Estimated by a model fitted to DFT

Within ML-predicted HSE, interstitial Cr next to interstitial N in HfO2 [Pca21] (remark: shallow levels aren't counted) is found to have a transition level above valence band (+2/+1) of 2.31 eV.
The B-La pair (B_W–La_W) in 2H-WSe2 [No. 194] was studied in estimated HSE, where its binding energy (positive if they attract) (B_W(0) + La_W(0) → B_W–La_W(0)) equals 1.64 eV.
Hf on In's site next to Se on P's site in zinc-blende InP [F-43m] was studied in estimated HSE (remark: shallow levels aren't counted), where its transition level above valence band (+2/0) equals 1.34 eV.
Within surrogate r²SCAN, W migration by the vacancy mechanism in GaN [P63mc] (wurtzite, on Ga's site, paired with a vacancy of Ga, charge -3) is found to have a migration barrier of 2.54 eV.
Hf on Al's site next to Li on Al's site in θ-Al2O3 [C2/m] was studied in ML-HSE, where its binding energy (positive if they attract) (between neutral defects) equals 5.33 eV.
Ag on Si's site next to interstitial vanadium (V, which isn't a vacancy) in alpha-quartz SiO2 [P3221] was studied in surrogate HSE, where its binding energy (positive if they attract) (Ag_Si(-2) + vanadium_i(+1) → Ag_Si–vanadium_i(-1)) equals 4.26 eV.
The Al-Zn pair (Al_Si–Zn_Si) in Si was studied in ML-predicted HSE (remark: shallow levels aren't counted), where its transition level above valence band (0/-1) equals 0.28 eV.
Within surrogate HSE, P on Si's site next to Sn on Si's site in HfSiO4 [I41/amd] is found to have a binding energy (positive if they attract) (P_Si(-1) + Sn_Si(-2) → P_Si–Sn_Si(-3)) of 0.18 eV.
Pt on Si's site next to interstitial C in 4H-SiC [P63mc] was studied in surrogate HSE, where its binding energy (positive if they attract) (Pt_Si(-1) + C_i(0) → Pt_Si–C_i(-1)) equals 2.27 eV.
Within ML-predicted HSE, the Nb-Si pair (Nb_Si–Si_N) in beta-Si3N4 (remark: shallow levels aren't counted) is found to have a transition level above valence band (+3/+2) of 0.95 eV.
Within surrogate HSE, Sn on Ga's site next to interstitial Cu in β-Ga2O3 [C2/m] is found to have a binding energy (positive if they attract) (Sn_Ga(+1) + Cu_i(+1) → Sn_Ga–Cu_i(+2)) of -0.37 eV.
Within surrogate HSE, the Zn-Li pair (Zn_O–Li_i) in ZnO is found to have a binding energy (positive if they attract) (Zn_O(+2) + Li_i(+1) → Zn_O–Li_i(+3)) of -0.65 eV.